According to ML-r2SCAN meta-GGA, LaAlTeO6 [P-31c] (at 300 K) has a 4ph percentage of the scattering rate of heat-carrying modes of 3.82.
According to ML-r2SCAN meta-GGA, Sr2YRuO6 [P21/c] (300 K) has a 4ph percentage of the scattering rate of heat-carrying modes of 10.0.
At the ML-r2SCAN meta-GGA level, Y7WSi8O28 [P1] (300 K) shows a 4ph percentage of the scattering rate of heat-carrying modes of 7.8.
According to ML-r2SCAN+rVV10, CsYTe2 [R-3m] (at 300 K) has a 4ph percentage of the scattering rate of heat-carrying modes of 12.4.
According to ML-r2SCAN meta-GGA, Sr9Ca3Y4Sb4O12 [P21212] (300 K) has a 4ph percentage of the scattering rate of heat-carrying modes of 9.6.
At the ML-r2SCAN meta-GGA level, RbLuP2O7 [P21/c] (300 K) shows a 4ph percentage of the scattering rate of heat-carrying modes of 27.9.
According to ML-r2SCAN meta-GGA, Ca6Y5Lu5Mg4O30 [Fmm2] (at 300 K) has a 4ph percentage of the scattering rate of heat-carrying modes of 8.0.
According to ML-r2SCAN+rVV10, Ba2GeAs4S10 [P42/mbc] (300 K) has a 4ph percentage of the scattering rate of heat-carrying modes of 10.6.